Estimated by a model fitted to DFT

Q: What does ML-HSE give for a vacancy of O next to interstitial Mn in β-Ga2O3 (space group C2/m) (remark: shallow levels aren't counted)?
A: The (+/0) defect level above the top of the valence band is 3.62 eV.

Task: estimate the ML-estimated HSE result for Mg on W's site next to O on S's site in 2H-WS2 (space group P63/mmc) (remark: shallow levels aren't counted).
Answer: (-/2-) defect level above the top of the valence band 0.66 eV

Task: estimate the ML-predicted HSE result for C on Cd's site next to Y on Cd's site in zinc-blende CdTe (space group F-43m) (remark: shallow levels aren't counted).
Answer: (3+/+) defect level above the top of the valence band 0.59 eV

Q: What does surrogate HSE give for a nearest-neighbor Kᵢ–P_Ge pair in quartz-type GeO₂ (remark: shallow levels aren't counted)?
A: The (2+/0) defect level above the top of the valence band is 3.67 eV.

Q: What does ML-predicted HSE give for a nearest-neighbor Na_Al–As_O pair in theta-Al₂O₃ (space group C2/m) (remark: shallow levels aren't counted)?
A: The (0/-) defect level above the top of the valence band is 2.74 eV.

Q: What does surrogate HSE give for Na on Hf's site next to interstitial H in monoclinic HfO2 (space group P21/c) (remark: shallow levels aren't counted)?
A: The (2-/4-) defect level above the top of the valence band is 4.88 eV.

Task: estimate the estimated HSE result for a nearest-neighbor P_O–Ga_Sn pair in rutile SnO₂ (remark: shallow levels aren't counted).
Answer: (2+/0) defect level above the top of the valence band 2.18 eV

Task: estimate the ML-estimated HSE result for Ga on O's site next to interstitial C in monoclinic ZrO2 (space group P21/c) (remark: shallow levels aren't counted).
Answer: (2-/3-) defect level above the top of the valence band 4.14 eV

Q: What does surrogate HSE give for a nearest-neighbor Coᵢ–Mg_Si pair in diamond cubic Si (space group Fd3̄m) (remark: shallow levels aren't counted)?
A: The (+/0) defect level above the top of the valence band is 0.2 eV.

Q: What does ML-predicted HSE give for Te on S's site next to interstitial H in 2H-MoS2 (space group P63/mmc) (remark: shallow levels aren't counted)?
A: The (+/0) defect level above the top of the valence band is 1.05 eV.

Q: What does estimated HSE give for a nearest-neighbor Na_Si–C_Si pair in beta-Si₃N₄ (remark: shallow levels aren't counted)?
A: The (2-/3-) defect level above the top of the valence band is 2.77 eV.

Q: What does estimated HSE give for a nearest-neighbor Feᵢ–Fe_Al pair in w-AlN (remark: shallow levels aren't counted)?
A: The (2+/+) defect level above the top of the valence band is 1.04 eV.